These calculated values have been blurred a little, so none is exact.

This section concerns Ti interstitial migration in InP (F-43m, zinc-blende, 4+ charge state), whose migration barrier for 3D diffusion in approximate DFT-r2SCAN is about 2.06 eV.
With the approximate DFT-r2SCAN functional, the migration barrier for 3D diffusion for In-vacancy-assisted migration of In-site Y in In2O3 (Ia-3, bixbyite, 3- charge state) works out to 2.38 eV.
The Em along [0 0 1] that approximate DFT-HSE06 assigns to Al interstitial migration in GeO2 (P42/mnm, rutile, 3+ charge state) is about 0.29 eV.
[approximate DFT-HSE06] The Em along [0 0 1] for Zr migration by the interstitial mechanism in HfO2 (Pca21, polar orthorhombic, charge +4) (remark: r2SCAN's barrier changed by +0.48 eV from the smaller supercell to the larger, so it may not be converged in the cell's size) is about 2.72 eV.
If approximate DFT-HSE06 is used for Ge migration by the interstitial mechanism in C (Fd-3m, diamond-cubic, charge 0, unpaired electrons: 2) (remark: If the spin changes on the way, to 0 unpaired electrons, the barrier in r2SCAN could be as low as 7.22 eV, or lower if opposite spins part; If the spin changes on the way, to 0 unpaired electrons, the barrier in HSE06 could be as low as 7.20 eV, or lower if opposite spins part), the resulting migration barrier for 3D diffusion is about 8.3 eV.
In this work, the migration barrier for 3D diffusion for In migration by the vacancy mechanism in Si (Fd-3m, diamond-cubic, on Si's site, paired with a vacancy of Si, charge -1) (remark: In r2SCAN, at the lowest form, the triplet lies only +0.02 eV from the closed shell before it relaxes, and it has a path only in the smaller cell) at the approximate DFT-HSE06 level is about 2.19 eV.
In the approximate DFT-HSE06 description of Sn migration by the interstitial mechanism in InGaAs2 (P-4m2, ordered zinc-blende, charge +2) (remark: In r2SCAN a form with the displaced host atom further from the guest, or the host further rearranged, lies up to 0.1 eV below the lowest compact form), the (0 0 1) in-plane migration barrier is about 0.96 eV.
Question: For As migration by the interstitial mechanism in CdTe (F-43m, zinc-blende, charge -1), what is the migration barrier for 3D diffusion in approximate DFT-r2SCAN? Answer: 0.6 eV.
For O-vacancy-assisted migration of O-site S in BeO (P63mc, wurtzite, neutral charge state) (remark: At the highest saddle the closed shell isn't the lowest electronic state), we find the approximate DFT-r2SCAN (0 0 1) in-plane migration barrier to be about 5.29 eV.
For reference, the approximate DFT-HSE06 Em along [0 0 1] for Be interstitial migration in HfSiO4 (I41/amd, zircon-type, 2+ charge state) is 0.5 eV.
According to approximate DFT-r2SCAN, the migration barrier for 3D diffusion for Mo interstitial migration in ZnS (F-43m, zinc-blende, neutral charge state) (remark: At the highest saddle the closed shell isn't the lowest electronic state; If the spin changes on the way, to 4 unpaired electrons, the barrier in r2SCAN could be as low as 0.73 eV; If the spin changes on the way, to 4 unpaired electrons, the barrier in HSE06 could be as low as 0.77 eV; If the spin changes on the way, to 2 unpaired electrons, the barrier in r2SCAN in the smaller cell could be as low as 1.20 eV) equals 1.95 eV.
As for O-vacancy-assisted migration of O-site N in Al2O3 (R-3c, corundum, 1- charge state) (remark: At the highest saddle the closed shell isn't the lowest electronic state), the migration barrier for 3D diffusion with approximate DFT-HSE06 comes out at about 5.4 eV.
For Al interstitial migration in HfO2 (Pca21, polar orthorhombic, 1+ charge state), the approximate DFT-r2SCAN Em along [0 0 1] is about 2.14 eV.
If you need the Em along [0 0 1] for O interstitial migration in Si3N4 (P63/m, β-phase, neutral charge state), approximate DFT-HSE06 gives about 1.39 eV.
The approximate DFT-HSE06 functional places the (0 0 1) in-plane migration barrier for Mo interstitial migration in WSe2 (P63/mmc, bulk 2H, 1+ charge state, unpaired electrons: 5) at 0.5 eV.
